* Ba16TiSn7S32 (No. 1), neutral S vacancy (V_{S}), under sulfur-rich conditions: ML-r2SCAN+rVV10 ΔEf 1.17 eV
* LaYO3 (110) grown on Fe2O3 (01-12): ML-r2SCAN+rVV10 with HSE06 band edges valence band offset (film relative to the substrate) -0.55 eV